Formula, Theory, Rigid work of separation [J/m²]
Ta2Se/monolayer MoSSe (Se side down) junction, ML-r²SCAN+rVV10, 0.34
1T-TaSe2/monolayer GaTe junction, ML-r²SCAN+rVV10, 0.26
Bi (0001)/monolayer Bi2Se3 junction, ML-r²SCAN+rVV10, 0.34
Cu (100)/monolayer Bi2Se3 junction, ML-r²SCAN+rVV10, 1.52
Ti3C2Cl2/monolayer MoTe2 junction, ML-r²SCAN+rVV10, 0.26
Ni (111)/monolayer WSe2 junction, ML-r²SCAN+rVV10, 1.07
Cr (110)/monolayer WSe2 junction, ML-r²SCAN+rVV10, 1.42
Mo (111)/monolayer GaS junction, ML-r²SCAN+rVV10, 2.59
Os (0001)/monolayer ZrS3 junction, ML-r²SCAN+rVV10, 2.80
Sn (101)/monolayer PtSe2 junction, ML-r²SCAN+rVV10, 0.48
TiTe2/monolayer Sb2Te3 junction, ML-r²SCAN+rVV10, 0.26
NiTe2/monolayer ZrNCl junction, ML-r²SCAN+rVV10, 0.22
Zn (10-10)/monolayer PtTe2 junction, ML-r²SCAN+rVV10, 0.53
VTe2/monolayer Sb2Te3 junction, ML-r²SCAN+rVV10, 0.27
Ca2N/monolayer MoSSe (Se side down) junction, ML-r²SCAN+rVV10, 1.24
TaN (100)/monolayer Bi2Te3 junction, ML-r²SCAN+rVV10, 1.54